ML-r²SCAN+rVV10 predicts that CaB₂O₄ in P2₁/c (remark: without LO-TO splitting) has a highest zone-center phonon of 1210 cm⁻¹.

ML-r²SCAN+rVV10 gives PtO₂(010) [Pnnm]/As₂Te₃(100) [C2/m] (remark: this method failed a lab check) a work of separation of 1.15 J/m².

ML-r²SCAN predicts that V_Ru× in Ru₄Zr₅Sc in P4/mmm (μ_Ru at the Ru-rich limit) has a formation energy of 2.30 eV.

ML-r²SCAN predicts that the (010) facet of NpZnCsS₃ in Cmcm has an ionization energy of 1.92 eV.

ML-r²SCAN predicts that Bi₂Y₆O₆Te in I4₁/acd has an estimated band gap of 0.00 eV.

ML-r²SCAN+rVV10 gives amorphous Si₂₆.₈Sr₅.₇Al₃.₂O₆₄.₂ (remark: a learned potential made the glass) a Young's modulus of 65 GPa.

ML-r²SCAN gives a neutral Ba vacancy in BaMgTiTe4 in I-4 (Ba-rich) a formation energy of 5.82 eV.

ML-HSE gives the (001) facet of NbKO₂ in Cm (from the bulk band edges) an ionization energy of 2.41 eV.

ML-r²SCAN predicts that a ScNi₂/AlGaAs₂(001) Schottky contact has an interface energy of 0.23 J/m².

ML-r²SCAN predicts that Sr5(GdO3)3F in Pnma has an electron effective mass of 0.74 electron masses.

ML-r²SCAN gives v_Ga× in ordered V₂Ga₀.₅Al₀.₅N in P6̄m2 (μ_Ga at the Ga-rich limit) a formation energy of 2.13 eV.

ML-r²SCAN gives amorphous SiO₂/HfO₂ with a mixed-oxide dipole layer (75% P, 25% Na) (remark: a learned potential made the glass; this method failed a lab check; the HfO2 is largely crystalline) a threshold shift of -0.829 V.